| compound | symmetry | system | functional | ionization energy [eV] |
|---|---|---|---|---|
| Hg2ZnSe3(010) slab | Imm2 | from the bulk band edges | ML-r2SCAN+rVV10 | 5.6 |
| Ba3Ta14SiNi6S5O40(01-1) slab | P-1 | from the bulk band edges | ML-r²SCAN | 5.1 |
| PtO(SO4) | P4/n | (001) surface, from the bulk band edges | ML-HSE06 | 9.1 |
| BaAg2CuAs2O8(010) slab | P-1 | from the bulk band edges | ML-r²SCAN | 6.2 |
| Ba2In5P5 | Pnma | (102) surface, from the bulk band edges | ML-HSE06 | 3.5 |
| Al2Ti2O7(110) slab | Cmc21 | from the bulk band edges | ML-HSE06 | 8.0 |
| YAgThTe4(100) slab | P21/m | from the bulk band edges | ML-r²SCAN | 5.4 |
| Rb2(OH)Br(10-1) slab | P21/m | from the bulk band edges | ML-r²SCAN | 5.1 |
| Ca4SiN4(100) slab | P21/c | from the bulk band edges | ML-HSE06 | 3.0 |
| Li3RuH6(100) slab | Pnma | from the bulk band edges | ML-HSE06 | 5.3 |
| Cs2Cu(TaO3)4(01-1) slab | P-1 | from the bulk band edges | ML-r2SCAN+U | 5.9 |
| Li2BaP2O7(0001) slab | R3m | from the bulk band edges | ML-r²SCAN | 5.0 |
| NiTeO4(100) slab | P21/m | from the bulk band edges | ML-HSE06 | 8.8 |
| Y3Pt3Sb4(100) slab | I-43d | from the bulk band edges | ML-r²SCAN | 4.5 |
| CaSbF5 | Pbcm | (011) surface, from the bulk band edges | ML-r²SCAN | 7.2 |
| TlInCuS3Cl(001) slab | P21/c | from the bulk band edges | ML-HSE06 | 6.1 |
| BaSi6ON8(110) slab | Imm2 | from the bulk band edges | ML-r²SCAN | 5.2 |
| NaLi3SrB6O12(0001) slab | R-3 | from the bulk band edges | ML-HSE06 | 6.2 |
| In4GeAs2Te(110) slab | I-42m | from the bulk band edges | ML-HSE06 | 5.1 |
| ordered Mg0.875Zn0.125Te(110) slab | F-43m | from the bulk band edges | ML-r2SCAN+rVV10 | 6.0 |
| magnesia (MgO) | Fm-3m | (210) surface, from the bulk band edges | ML-HSE06 | 6.2 |
| RhAsP(011) slab | I212121 | from the bulk band edges | ML-HSE06 | 5.1 |
| C16Rb12SrO12(011) slab | P-1 | from the bulk band edges | ML-HSE06 | 4.2 |
| Bi2O3 | C2/m | (001) surface, from the bulk band edges | ML-HSE06 | 5.9 |